Approximate values from a learned model for known or invented materials (not simulated directly):

| crystal | theory | remark | electron barrier height [eV] |
|---|---|---|---|
| ZrGe2 on diamond(111) | ML-r2SCAN with HSE06 band edges | this method failed a lab check | 3.91 |
| InAlP$_{2}$ (001) covered by SrVO$_{3}$ | ML-r2SCAN with HSE06 band edges | this method failed a lab check | 1.34 |
| Si (100) covered by Nb$_{2}$AlC | ML-r2SCAN with HSE06 band edges | this method failed a lab check | 0.29 |
| GaP (100) covered by Zr$_{6}$FeAl$_{2}$ | ML-r2SCAN with HSE06 band edges | this method failed a lab check | 0.99 |
| diamond (110) covered by TaSi$_{2}$ | ML-r2SCAN with HSE06 band edges | this method failed a lab check | 4.32 |
| AlGaN$_{2}$ (0001) covered by RhSi | ML-r2SCAN with HSE06 band edges | this method failed a lab check | 1.55 |
| InP (100) covered by Pt$_{5}$Ga$_{3}$ | ML-r2SCAN with HSE06 band edges | this method failed a lab check | 0.41 |
| BAs (001) covered by V$_{3}$Ge | ML-r2SCAN with HSE06 band edges | this method failed a lab check | 1.16 |
| TaAl3 on 6H-SiC(000-1) | ML-r2SCAN with HSE06 band edges | this method failed a lab check | 2.04 |
| 4H-SiC (000-1) covered by Y$_{3}$Si$_{5}$ | ML-r2SCAN with HSE06 band edges | this method failed a lab check | 2.08 |
| Ge (110) covered by TiPt$_{8}$ | ML-r2SCAN with HSE06 band edges | this method failed a lab check | 0.63 |
| β-Ga$_{2}$O$_{3}$ (100) covered by YIr | ML-r2SCAN with HSE06 band edges | this method failed a lab check | 0.10 |